Within ML-r²SCAN, Sc3Ni2Au in P4/mmm is found to have an elastic stiffness C11 of 169 GPa.